Machine-learning estimates, not calculations

| compound | functional | remark | work of separation [J/m²] |
|---|---|---|---|
| Sc5Si3(10-10) [P63/mcm] on top of TaSb2(10-1) [C2/m] | surrogate r²SCAN+rVV10 | - | 1.96 |
| MgTiO3(01-12) [R-3] on top of AlGa3N4(010) [Cm] [wurtzite (11-20)] | surrogate r²SCAN+rVV10 | - | 2.7 |
| AlNbO4(001) [C2/m] on top of Ba2Bi2O5(100) [P21/c] | surrogate r²SCAN+rVV10 | - | 0.74 |
| Cu(111) [Fm-3m] on top of MnF2(110) [P42/mnm] | surrogate r²SCAN+rVV10 | this method failed a lab check: work of separation | 0.64 |